1. B2HInN4O2 (P1): ML-r2SCAN+rVV10 hole mass 2.18 m_e
2. a-SiO2/a-HfO2 (Y oxide layer): ML-DFT-r2SCAN (remark: a learned potential made the glass; this method failed a lab check; the HfO2 is largely crystalline) threshold shift -0.389 V
3. Eu6CaO5 (C2/m, #12): ML-DFT-HSE06 predicted band gap 0.00 eV
4. K2Mn3Se4 (Ibam, #72), (001) surface plane: ML-DFT-r2SCAN ionization energy 2.94 eV
5. fcc silver, isolated Ni impurity: ML-DFT-r2SCAN heat of solution from its element 0.94 eV
6. ZrNiAl3 (P2_1/m, #11): ML-DFT-r2SCAN formation energy -0.56 eV/atom
7. Ba2NiP2 (C2/m, #12), (131) surface plane: ML-r2SCAN+rVV10 surface energy 0.67 J/m2
8. TiIrZn (Pnma), (001) surface: ML-DFT-r2SCAN work function 4.11 eV
9. Mo3B2(100) (P4/mbm) on BaHgOSe(010) (Cmcm): ML-r2SCAN+rVV10 (remark: this method failed a lab check) work of separation 2.06 J/m²
10. AuZnGa4 (P222, #16): ML-DFT-HSE06 predicted band gap 0.00 eV
11. Ti3VC4 (I4/mmm, #139), (114) surface plane: ML-DFT-r2SCAN adsorption energy of F by r2SCAN -0.68 eV
12. Al7BN8 (Cm), Se on N's site: ML-DFT-HSE06 (remark: further charges may be stable) transition level above valence band (0/-1) 4.58 eV
13. CuNO3 (Cc): ML-r2SCAN+U predicted band gap 1.56 eV
14. Mg3Zn6Cd3Po4Te8 (C2/c), neutral Cd vacancy, Cd-rich: ML-r2SCAN+rVV10 formation energy 1.69 eV
15. non-crystalline Nb0.54Sr0.46ON0.54: ML-r2SCAN+rVV10 (remark: a learned potential made the glass) formation energy -2.44 eV/atom
16. 1L-GaS/RuAl(110) interface: ML-r2SCAN+rVV10 unrelaxed work of separation 1.20 J/m²